About these data: all values are estimated by a machine-learned model of the named method and are neither calculated nor measured. Some random noise has been added.

Our ML-estimated r²SCAN estimate of the segregation energy (minimum dopant energy over interface sites minus its energy within the semiconductor) for substitutional Se on the Ge site at the germanium(110) face beneath a layer of ZrPt₃ (remark: an idealized interface) is -2.1 eV.
In ML-estimated HSE06, the interstitial trapping energy (energy before capture minus energy after, neutral charge states throughout) associated with the defect in diamond-cubic Ge (Fd-3m) made by adding interstitial F to a dopant-vacancy complex of composition Se2V is 1.9 eV.
For a system consisting of substitutional B at the boundary between silicon(001) and a film of amorphous SiO₁.₂₂N₀.₅₂ (remark: an idealized interface; a learned potential made the glass), the ML-estimated r²SCAN interfacial dopant segregation energy is 0.09 eV.
Entry for Cr_i–Be_Ge in α-germanium: ML-estimated HSE06 binding energy of the complex (neutral pair from neutral constituents, > 0 is attractive) = 1.57 eV.
The table lists the ML-estimated r²SCAN bulk-to-interface segregation energy for an extra Na atom between lattice sites at the interface of thallium on silicon(001) (remark: an idealized interface) as about -2.0 eV.
For the binding energy (positive if they attract) (between neutral defects) for Zn on B's site next to interstitial O in hexagonal BN, the ML-estimated HSE06 value is about 1.4 eV.
